Se4I2O15 (P1)
functional: ML-HSE06 hybrid DFT
estimated band gap: 3.7 eV

Fe<sub>2</sub>Te<sub>3</sub> (P6<sub>3</sub>mc)
functional: ML-HSE06 hybrid DFT
estimated band gap: 0.0 eV

Na<sub>7</sub>GaMo<sub>4</sub>S<sub>16</sub> (P4/mmm)
functional: ML-HSE06 hybrid DFT
estimated band gap: 1.9 eV

BeGa<sub>2</sub>SiN<sub>4</sub> (I-4)
functional: ML-HSE06 hybrid DFT
estimated band gap: 4.7 eV

BeZn2S3 (Cc)
functional: ML-DD-RSH-CAM with spin-orbit coupling
estimated band gap: 4.7 eV

Sr4Pt4O11 (P-3m1)
functional: ML-HSE06 hybrid DFT
estimated band gap: 2.1 eV

BaScPt<sub>2</sub>Zn (I-4m2)
functional: ML-HSE06 hybrid DFT
estimated band gap: 0.0 eV

Sr6Cu2IrPtO12 (P1)
functional: ML-HSE06 hybrid DFT
estimated band gap: 1.9 eV

Rb<sub>2</sub>TlScF<sub>6</sub> (R-3)
functional: ML-HSE06 hybrid DFT
estimated band gap: 6.1 eV

Sr2CaZr3O9 (P4/mmm)
functional: ML-HSE06 hybrid DFT
estimated band gap: 4.8 eV

Rb2CdSb2Te5 (Pnnm)
functional: ML-HSEsol
estimated band gap: 1.1 eV

Cu2TeS (P-4m2)
functional: ML-HSE06+D3
estimated band gap: 0.0 eV